formula & space group & case & theory & remark & result \\
\hline
La6CoCu3PdPt & R3m & (01-11) surface & ML-DFT (r2SCAN) & - & γ$_{surf}$ 0.8 J/m² \\
CdZn$_{2}$O$_{3}$ (010) surface & Cc & - & ML-DFT (r2SCAN) & - & γ$_{surf}$ 1.1 J/m² \\
ZrHf$_{3}$N$_{3}$ (01$\bar{1}$5) surface & R3m & - & ML-DFT (r2SCAN) & - & γ$_{surf}$ 1.9 J/m² \\
AgCuHgSnTe4 & I-4 & interstitial H & an ML model of the study of a defect (r²SCAN, against HSE06's band edges) & further charges may be stable & ΔH$_{f}$ of the defect at E$_{F}$ = E$_{VBM}$ + E$_{g}$/2 in its most favorable growth limit 1.4 eV \\
BiYTe3 & R3m & at 300 K & ML-r²SCAN+rVV10 & - & phonon thermal conductivity of the isotopically pure crystal 2.3 W/(m K) \\
K4Ba8SbAs3O4 & P-1 & - & ML-r²SCAN+rVV10 & - & incompressibility 33 GPa \\
non-crystalline SiTaAlON (15.8 at.% Si, 14.4 at.% Ta, 5.8 at.% Al, 39.7 at.% O and 24.3 at.% N) & - & - & ML-DFT (r2SCAN) & a learned potential made the glass & estimated E$_{gap}$ (incl. tail states) 2.5 eV \\
1L MoSSe (S side down) in contact with Pb(110) & - & - & ML-r²SCAN+rVV10 & - & energy per unit area to separate the interface into unrelaxed slabs 0.5 J/m² \\
Ge$_{9}$PbSe$_{9}$S$_{3}$ & R3m & Pt dopant on a Pb site, growth conditions giving the lowest defect formation energy & ML-r²SCAN+rVV10 with HSE06 band edges & further charges may be stable & E$_{form}$ (E$_{F}$ at midgap) 1.2 eV \\
Pa2N3 & Ia-3 & - & ML-hybrid DFT (HSE06) & - & estimated electronic band gap 0.0 eV \\
Pd$_{2}$Si contact on GaAs(001) & - & - & ML-DFT (r2SCAN) & - & interfacial energy 1.1 J/m² \\
non-crystalline AlMgON (28.4 at.% Al, 17.4 at.% Mg, 42.9 at.% O and 11.4 at.% N) & - & - & ML-DFT (r2SCAN) & a learned potential made the glass & formation energy E$_{f}$ -2.6 eV per atom \\
interface of Sr$_{0.5}$Pb$_{0.5}$Zr$_{0.75}$Ti$_{0.25}$O$_{3}$ with LaLuO$_{3}$ on PbHfO$_{3}$(001) & - & - & an ML model of a dielectric-dependent hybrid + SOC & this method failed a lab check & valence band lineup (first layer measured from the second layer) 0.4 eV \\
WMnRh2 & I4/mmm & (110) surface & ML-DFT (r2SCAN) & - & r²SCAN ΔE$_{ads}$(H) -0.7 eV \\
La8Lu3InMo4O24 & C2 & In and Mo on each other's sites, charge: 0 & ML-DFT (r2SCAN) & - & energy cost of swapping two nearby atoms 0.6 eV \\
non-crystalline indium hafnium oxide (In$_{0.81}$Hf$_{0.19}$O$_{1.595}$) & - & - & ML-DFT (r2SCAN) & a learned potential made the glass & ε$_{s}$ 17 \\
interface of In$_{0.9375}$Ga$_{0.0625}$As with In$_{0.5625}$Al$_{0.4375}$As on InAs(001) & - & - & ML-HSE06 + SOC & this method failed a lab check & conduction band lineup (second layer measured from the first layer) 0.6 eV \\
C18H14TlN8 & P-1, No. 2 & - & ML-r²SCAN+rVV10 & - & shear modulus G 4.5 GPa \\
Cs$_{14}$BaSi$_{7}$Hg$_{2}$Cl$_{35}$F$_{15}$ & P$\bar{1}$ & - & ML-DFT (r2SCAN) & - & effective hole mass 15 mₑ \\
Mg$_{4}$In$_{2}$Bi & Cmcm & - & ML-rev-vdW-DF2 & - & estimated electronic band gap 0.0 eV \\
KMgF$_{3}$(110) with a Pt(111) overlayer & - & - & ML-r²SCAN+rVV10 with HSE06 band edges & - & Schottky barrier to the conduction band 4.5 eV \\
Ra$_{2}$MnNbO$_{6}$ & I4/mmm & - & ML-r²SCAN+U & - & average electron effective mass 0.8 mₑ \\
monolayer SnS2 on Ti3C2Cl2 & - & - & ML-r²SCAN+rVV10 & - & energy per unit area to separate the interface into unrelaxed slabs 0.2 J/m² \\
LaCr2Ge2 & P4/nmm & - & ML-DFT (r2SCAN) & without LO-TO splitting & top zone-centre optical mode 253 cm-1 \\